README: all listed values are machine-learned estimates of what the stated method would give and should not be cited as calculations or measurements. Some random noise has been added.

ML-predicted HSE06 predicts the neutral-pair binding energy (positive when the pair is more stable than its separate neutral parts) for a pair of adjacent defects in ZnO comprising an extra F atom between lattice sites and Te on the O sublattice to be -0.2 eV.
Based on ML-predicted HSE06, the binding energy (energy released when two neutral defects form a neutral pair) for an empty Sr lattice site immediately neighbouring the Y_Sr substitutional defect in tetragonal SrTiO3 is estimated at 2.7 eV.
In ML-predicted r2SCAN, the relaxed work of adhesion associated with a film of Pd(111) on SrSnO3(001) (orthorhombic perovskite structure) with an amount of B equivalent to 3/4 ML at the interface (remark: not checked against measurements) is 2.0 J/m².
The short answer is that the ML-predicted HSE06 neutral-pair binding energy for a pair of adjacent defects in quartz-type GeO2 comprising the Co_i defect and one Ru atom in place of a host Ge atom is 4.3 eV.
The predicted defect-pair binding energy for the nearest-neighbour configuration of the Pt interstitial and one As atom in place of a host Ce atom in CeO2 (remark: all defects neutral), using ML-predicted HSE06, is 3.67 eV.
As for H at an interstitial site at the junction of Rh2Ge and Ge(111) (remark: an idealized interface), the segregation energy (energy change on moving the dopant from inside the semiconductor to its most stable interface site) with ML-predicted r2SCAN comes out at -1.4 eV.
